Estimates, from a fitted model

# ML-estimated workfunction [eV]; ML-estimated formation enthalpy [eV per atom]; ML-estimated atomic volume Ω [Å³]; ML-estimated bulk modulus [GPa]; ML-estimated Debye characteristic temperature [K]
Li0.48S0.02CoO2 = 5.49 -1.5 9.20 130 484
PbS7SiW2 = 5.03 -0.70 21.6 42 232
Ni2H5C3SI2N4 (P-1) = 4.97 -0.05 15.16 18 229
C2O7Zn = 5.87 -0.9 14.54 22 281
Zn0.9Pd0.1 = 4.29 -0.22 14.64 90 311
ZrSe1.74S0.26 = 5.31 -1.5 24.7 37 225
Fe2HgO4 = 5.28 -1.3 12.11 150 338
Bi1.75As0.25O1.58Se1.42 = 4.84 -0.8 20.6 64 191
AsBi = 4.50 -0.04 28.1 44 173
Ca3PbS = 3.10 -1.3 28.3 47 279
Ga2Al0.2Te4.8 = 4.92 -0.37 31.4 27 194
AlTe = 5.00 -0.52 29.4 28 199
BHf2In5Pd4 = 4.17 -0.57 17.78 130 239
AlGeSe = 4.97 -0.68 23.8 35 256
Ag2CdSiS4 = 5.40 -0.57 21.9 61 230
CuTl(PSe3)2 = 5.18 -0.24 24.9 25 159
VAsO4 = 5.87 -1.9 12.05 59 436
Cl3KMg = 4.55 -2.3 24.2 29 293
AuBrS (P3m1) = 5.27 -0.10 26.0 19 121
AgAlBrFeO3 = 5.27 -1.8 16.26 62 285
LaGe2 = 3.71 -0.71 23.4 71 245
La0.95Y0.05B6.09 = 2.99 -0.54 10.23 170 737
TlSnCl3 = 4.65 -1.1 29.5 20 140
SnH5CN2Cl3 (Pm-3m) = 5.02 -0.48 15.29 11 202